Within an ML model of a dielectric-dependent hybrid + spin-orbit coupling, the interface of PbHfO₃ with K₀.₅Na₀.₅Ta₀.₂₅Nb₀.₇₅O₃, coherently strained to (001)-oriented PbTiO₃ (remark: this method failed a lab check) is found to have a conduction band offset ΔE_c (positive if lower in PbHfO₃) of -0.8 eV.
the interface of β-Al₀.₇₅In₀.₅Ga₀.₇₅O₃ with β-LuGaO₃, coherently strained to (−201)-oriented β-Al₀.₅Ga₁.₅O₃ was studied in an ML model of a dielectric-dependent hybrid + spin-orbit coupling (remark: this method failed a lab check), where its conduction band offset ΔE_c (positive if lower in β-Al₀.₇₅In₀.₅Ga₀.₇₅O₃) equals 0.8 eV.
BaTiO3/K0.5Ag0.5TaO3 on La0.5Y0.5ScO3(001) was studied in an ML model of a dielectric-dependent hybrid + spin-orbit coupling (remark: this method failed a lab check), where its conduction band offset ΔE_c (positive if lower in BaTiO₃) equals 0.3 eV.
Within an ML model of a dielectric-dependent hybrid + spin-orbit coupling, the interface of YScO₃ with KTaₓNb₁₋ₓO₃ (x = 0.75), coherently strained to (001)-oriented KTa₀.₇₅Nb₀.₂₅O₃ (remark: this method failed a lab check) is found to have a conduction band offset ΔE_c (positive if lower in YScO₃) of -3.1 eV.
the interface of AgNbO₃ with BiScO₃, coherently strained to (001)-oriented LaAl₀.₅Y₀.₅O₃ was studied in an ML model of a dielectric-dependent hybrid + spin-orbit coupling (remark: this method failed a lab check), where its conduction band offset ΔE_c (positive if lower in AgNbO₃) equals 1.3 eV.
the interface of β-(AlₓGa₁₋ₓ)₂O₃ (x = 0.375) with β-Al₀.₅In₀.₂₅Ga₁.₂₅O₃, coherently strained to (010)-oriented β-Al₀.₇₅Ga₁.₂₅O₃ was studied in an ML model of a dielectric-dependent hybrid + spin-orbit coupling (remark: this method failed a lab check), where its conduction band offset ΔE_c (positive if lower in β-Al₀.₇₅Ga₁.₂₅O₃) equals -0.6 eV.
the interface of β-AlₓIn₁₋ₓGaO₃ (x = 0.75) with β-AlGaO₃, coherently strained to (001)-oriented β-AlIn₀.₂₅Ga₀.₇₅O₃ was studied in an ML model of a dielectric-dependent hybrid + spin-orbit coupling (remark: this method failed a lab check), where its conduction band offset ΔE_c (positive if lower in β-Al₀.₇₅In₀.₂₅GaO₃) equals 0.5 eV.
β-AlGaO3/β-Al0.75In0.25GaO3 on β-AlGaO3(001) was studied in an ML model of a dielectric-dependent hybrid + spin-orbit coupling (remark: this method failed a lab check), where its conduction band offset ΔE_c (positive if lower in β-AlGaO₃) equals -0.6 eV.
CaTiO3/K0.5Na0.5TaO3 on Sr0.5Pb0.5Zr0.25Ge0.75O3(001) was studied in an ML model of a dielectric-dependent hybrid + spin-orbit coupling (remark: this method failed a lab check), where its conduction band offset ΔE_c (positive if lower in CaTiO₃) equals -0.1 eV.
Within an ML model of a dielectric-dependent hybrid + spin-orbit coupling, the interface of β-Al₁.₂₅In₀.₅Ga₀.₂₅O₃ with β-(AlₓIn₁₋ₓ)₂O₃ (x = 0.75), coherently strained to (010)-oriented β-Ga₂O₃ (remark: this method failed a lab check) is found to have a conduction band offset ΔE_c (positive if lower in β-Al₁.₂₅In₀.₅Ga₀.₂₅O₃) of 0.4 eV.
Within an ML model of a dielectric-dependent hybrid + spin-orbit coupling, the interface of SrGeO₃ with YLuO₃, coherently strained to (001)-oriented K₀.₅Ag₀.₅TaO₃ (remark: this method failed a lab check) is found to have a conduction band offset ΔE_c (positive if lower in SrGeO₃) of 3.9 eV.
β-AlIn0.25Ga0.75O3/β-Al1.5In0.5O3 on β-Ga2O3(−201) was studied in an ML model of a dielectric-dependent hybrid + spin-orbit coupling (remark: this method failed a lab check), where its conduction band offset ΔE_c (positive if lower in β-AlIn₀.₂₅Ga₀.₇₅O₃) equals 0.4 eV.
Within an ML model of a dielectric-dependent hybrid + spin-orbit coupling, the interface of Sr₀.₅Pb₀.₅Hf₀.₂₅Ge₀.₇₅O₃ with YAlₓIn₁₋ₓO₃ (x = 0.75), coherently strained to (001)-oriented Sr₀.₅Pb₀.₅Hf₀.₂₅Ge₀.₇₅O₃ (remark: this method failed a lab check) is found to have a conduction band offset ΔE_c (positive if lower in Sr₀.₅Pb₀.₅Hf₀.₂₅Ge₀.₇₅O₃) of 2.5 eV.
Ba0.5Pb0.5TiO3/Ba0.5Sr0.5Hf0.25Ti0.75O3 on SrZr0.5Sn0.5O3(001) was studied in an ML model of a dielectric-dependent hybrid + spin-orbit coupling (remark: this method failed a lab check), where its conduction band offset ΔE_c (positive if lower in Ba₀.₅Pb₀.₅TiO₃) equals 0.2 eV.
the interface of La₀.₅Bi₀.₅Ga₀.₂₅Sc₀.₇₅O₃ with NaSbO₃, coherently strained to (001)-oriented LaInO₃ was studied in an ML model of a dielectric-dependent hybrid + spin-orbit coupling (remark: this method failed a lab check), where its conduction band offset ΔE_c (positive if lower in La₀.₅Bi₀.₅Ga₀.₂₅Sc₀.₇₅O₃) equals -2.4 eV.
Within an ML model of a dielectric-dependent hybrid + spin-orbit coupling, Ba0.5Pb0.5HfO3/KNbO3 on PbZr0.25Sn0.75O3(001) (remark: this method failed a lab check) is found to have a conduction band offset ΔE_c (positive if lower in Ba₀.₅Pb₀.₅HfO₃) of -1.9 eV.
the interface of LaYO₃ with LaScO₃, coherently strained to (001)-oriented PrScO₃ was studied in an ML model of a dielectric-dependent hybrid + spin-orbit coupling (remark: this method failed a lab check), where its conduction band offset ΔE_c (positive if lower in LaYO₃) equals -0.7 eV.
the interface of β-(AlₓGa₁₋ₓ)₂O₃ (x = 0.25) with β-Al₁.₂₅In₀.₂₅Ga₀.₅O₃, coherently strained to (−201)-oriented β-Al₁.₅In₀.₂₅Ga₀.₂₅O₃ was studied in an ML model of a dielectric-dependent hybrid + spin-orbit coupling (remark: this method failed a lab check), where its conduction band offset ΔE_c (positive if lower in β-Al₀.₅Ga₁.₅O₃) equals 0.4 eV.
Within an ML model of a dielectric-dependent hybrid + spin-orbit coupling, BiScO3/KTa0.25Sb0.75O3 on NdScO3(001) (remark: this method failed a lab check) is found to have a conduction band offset ΔE_c (positive if lower in BiScO₃) of -1.8 eV.
Within an ML model of a dielectric-dependent hybrid + spin-orbit coupling, the interface of KTaO₃ with KₓAg₁₋ₓNbO₃ (x = 0.5), coherently strained to (001)-oriented K₀.₅Ag₀.₅TaO₃ (remark: this method failed a lab check) is found to have a conduction band offset ΔE_c (positive if lower in KTaO₃) of -0.6 eV.
Within an ML model of a dielectric-dependent hybrid + spin-orbit coupling, the interface of BaHfₓTi₁₋ₓO₃ (x = 0.75) with Ba₀.₅Pb₀.₅Hf₀.₂₅Sn₀.₇₅O₃, coherently strained to (001)-oriented GdScO₃ (remark: this method failed a lab check) is found to have a conduction band offset ΔE_c (positive if lower in BaHf₀.₇₅Ti₀.₂₅O₃) of 0.0 eV.
PbTiO3/YGaO3 on CaSnO3(001) was studied in an ML model of a dielectric-dependent hybrid + spin-orbit coupling (remark: this method failed a lab check), where its conduction band offset ΔE_c (positive if lower in PbTiO₃) equals 2.2 eV.
Within an ML model of a dielectric-dependent hybrid + spin-orbit coupling, β-Al1.5In0.5O3/β-AlIn0.25Ga0.75O3 on β-Al1.25Ga0.75O3(010) (remark: this method failed a lab check) is found to have a conduction band offset ΔE_c (positive if lower in β-Al₁.₅In₀.₅O₃) of -0.2 eV.
Within an ML model of a dielectric-dependent hybrid + spin-orbit coupling, the interface of AgNbO₃ with CaₓPb₁₋ₓZrO₃ (x = 0.5), coherently strained to (001)-oriented CaZr₀.₅Ge₀.₅O₃ (remark: this method failed a lab check) is found to have a conduction band offset ΔE_c (positive if lower in AgNbO₃) of 2.5 eV.